Estimated by a model fitted to DFT

Sc on Hf's site next to interstitial K in monoclinic HfO2 was studied in ML-HSE06, where its E_B (neutral) equals 5.56 eV.

A F_i interstitial beside gallium substituting for silicon in 3C-SiC was studied in ML-HSE06, where its neutral binding energy equals 1.97 eV.